# Predictions of a model fitted to DFT for possibly hypothetical materials

ML-r²SCAN gives the Zr–Hf exchange defect in HfZr$_4$N (hafnium zirconium nitride) [P6$_3$/mmc, #194] (charge: 0) a total energy change on exchanging the positions of two nearby atoms of 0.32 eV.

ML-r2SCAN with hybrid band edges predicts that an a-Sc$_{0.8}$Hf$_{0.2}$O$_{0.97}$N$_{0.42}$/GaN gate stack (remark: a learned potential made the glass; this method failed a lab check) has a conduction-edge offset (insulator minus the semiconductor) of 1.08 eV.

ML-r²SCAN gives Sc$_4$GaHfN$_2$ (scandium gallium hafnium nitride) [P$\bar{6}$m2, #187] a bulk modulus K of 118 GPa.

ML-r²SCAN predicts that the neutral Pt vacancy (V$_{Pt}$) in Ba$_4$PtS$_3$ (barium platinum sulfide) [Cmcm, #63] (Pt-rich conditions) has an E$_f$ of 1.15 eV.

ML-r2SCAN+rVV10 with HSE06 band edges gives a tetragonal Sr$_2$TiO$_4$(110)/monoclinic GaTe(20$\bar{1}$) junction a barrier height for holes going from the film to the substrate of -1.61 eV.

ML-r2SCAN+rVV10 with HSE06 band edges gives a Sn(100)/Si$_3$N$_4$(10$\bar{1}$0) (α-silicon nitride type) stack an n-type Schottky barrier height of 3.97 eV.

ML-r²SCAN predicts that the AuCu$_3$–4H-SiC(000$\bar{1}$) interface has an interfacial energy per unit area (γ$_{int}$) of 1.63 J/m2.

ML-r²SCAN gives PtAu2Zn [P4mm] an electrical resistivity at 300 K of 4.7 μΩ·cm.

ML-r²SCAN gives Al$_3$Cu$_{10}$Hg$_5$Pd$_2$S$_{20}$ [Pm, #6] a shear modulus of 23.6 GPa.

ML-r²SCAN predicts that LaAg$_2$O$_4$ (lanthanum silver oxide) [P$\bar{1}$, #2] has a predicted E$_{gap}$ of 0.45 eV.

ML-HSE06 on a learned potential's paths predicts that Li vacancy (V$_{Li}$) diffusion in RbLiCdBr$_4$ (rubidium lithium cadmium bromide) [Imma, #74] (ion charge: 1, path: the easiest) has a migration barrier E$_m$ of 0.21 eV.

ML-r²SCAN predicts that Mg2GaF7 [P21/c] has a predicted E$_{gap}$ of 7.03 eV.